# Approximate values from a learned model for possibly hypothetical materials (not calculations)

With ML-DFT (r2SCAN), we obtain for LiCuSiSe4 (space group I-4, tetragonal) (300 K) a cutoff frequency for 50% of the phonon heat transport of 30.3 cm-1. With ML-r2SCAN+rVV10, we obtain for bismuth sulfochloride (space group Pnma, orthorhombic) (300 K) a cutoff frequency for 50% of the phonon heat transport of 33.7 cm-1.